- interface of Hg0.4375Cd0.5625S0.375Se0.625 with InAlAs (In content 81.25%) (substrate: InP(001)): ML-HSE06+SOC (remark: this method failed a lab check) hole barrier from the first layer into the second -0.53 eV
- interface of GaAs with Al0.25Ga0.75As0.8125P0.1875 (substrate: Zn0.75Cd0.25Se(001)): ML-HSE06+SOC (remark: this method failed a lab check) hole barrier from the first layer into the second 0.18 eV
- GaSb/In0.5625Al0.0625Ga0.375As on InAs(001): ML-HSE06+SOC (remark: this method failed a lab check) hole barrier from the first layer into the second 0.48 eV
- interface of AlAsSb (Sb content 18.75%) with HgZnSe (Hg content 37.5%) (substrate: GaSb(001)): ML-HSE06+SOC (remark: this method failed a lab check) hole barrier from the first layer into the second 0.36 eV
- interface of Al0.75Ga0.25As0.6875Sb0.3125 with Ge (substrate: AlAs0.6Sb0.4(001)): ML-HSE06+SOC (remark: this method failed a lab check) hole barrier from the first layer into the second -0.75 eV
- In0.5Al0.4375Ga0.0625P/AlAs on InP(001): ML-HSE06+SOC (remark: this method failed a lab check) hole barrier from the first layer into the second -0.14 eV
- interface of In0.75Al0.25As0.3125P0.125Sb0.5625 with MgTe (substrate: In0.3125Al0.6875Sb(001)): ML-HSE06+SOC (remark: this method failed a lab check) hole barrier from the first layer into the second 1.19 eV
- interface of AlGaN (Al content 87.5%) with InAlN (In content 25%) (substrate: AlN(0001)): ML-HSE06+SOC (remark: this method failed a lab check) hole barrier from the first layer into the second -0.66 eV
- interface of In0.125Ga0.875As0.0625Sb0.9375 with InGaSb (In content 93.75%) (substrate: InAs(001)): ML-HSE06+SOC (remark: this method failed a lab check) hole barrier from the first layer into the second -0.29 eV
- interface of SiGe (Ge content 90.625%) with In0.0625Al0.9375As0.5625P0.4375 (substrate: Si(001)): ML-HSE06+SOC (remark: this method failed a lab check) hole barrier from the first layer into the second 1.30 eV
- interface of In0.3125Ga0.6875As0.4375P0.5625 with GaP (substrate: MgS(001)): ML-HSE06+SOC (remark: this method failed a lab check) hole barrier from the first layer into the second 0.16 eV
- interface of In0.25Al0.125Ga0.625As with AlGaAs (Al content 75%) (substrate: Si(001)): ML-HSE06+SOC (remark: this method failed a lab check) hole barrier from the first layer into the second 0.46 eV